Machine-learning estimates, not calculations

| Compound | Theory | Remark | Work of separation W_sep [J m⁻²] |
|---|---|---|---|
| Er (10-11) [P63/mmc] on a Zr5Al3C (10-11) [P63/mcm] substrate | ML-predicted r²SCAN+rVV10 | - | 2.95 |
| Pmmn Cu3Al(021) on R-3m TlBiS2(0001) | ML-predicted r²SCAN+rVV10 | this method failed a lab check: work of separation | 0.56 |
| FePt (001) [P4/mmm] on a RuAs2 (101) [Pnnm] substrate | ML-predicted r²SCAN+rVV10 | this method failed a lab check: work of separation | 3.45 |
| TaO2 (100) [P42/mnm] on a TaB (001) [Cmcm] substrate | ML-predicted r²SCAN+rVV10 | - | 2.42 |
| LaZn5 (11-21) [P6/mmm] on a TiSi (210) [Pnma] substrate | ML-predicted r²SCAN+rVV10 | - | 2.36 |
| P4/mbm Hf3Si2(110) on Cmcm TaB(111) | ML-predicted r²SCAN+rVV10 | - | 4.52 |
| Nb5Si3 (100) [I4/mcm] on a Na (110) [Im-3m] substrate | ML-predicted r²SCAN+rVV10 | - | 1.26 |
| Cmcm TaB(001) on P6/mmm La10Si8O3(10-10) | ML-predicted r²SCAN+rVV10 | - | 2.97 |
| Ge (111) [Fd-3m] on a SrZnO2 (001) [Pnma] substrate | ML-predicted r²SCAN+rVV10 | - | 1.48 |
| Rh (110) [Fm-3m] on a GaN (110) [F-43m] substrate | ML-predicted r²SCAN+rVV10 | this method failed a lab check: work of separation | 2.69 |
| Im-3m Na(110) on R-3 CrGeTe3(0001) | ML-predicted r²SCAN+rVV10 | this method failed a lab check: work of separation | 0.69 |
| Co2Si (100) [Pnma] on a La10Si8O3 (10-10) [P6/mmm] substrate | ML-predicted r²SCAN+rVV10 | - | 3.77 |
| WSi2 (101) [I4/mmm] on an Al2O3 (100) [C2/m] substrate | ML-predicted r²SCAN+rVV10 | this method failed a lab check: work of separation | 0.32 |
| Sn (100) coating on TiSi2 (111) (C49 type) | ML-predicted r²SCAN+rVV10 | this method has passed no lab check, and failed one on pairs that react | 1.23 |
| LaPb3 (100) [Pm-3m] on a Ti5Si4 (001) [P41212] substrate | ML-predicted r²SCAN+rVV10 | - | 2.15 |
| B13C2 (01-12) [R-3m] on a NiO (100) [Fm-3m] substrate | ML-predicted r²SCAN+rVV10 | this method failed a lab check: work of separation | 1.29 |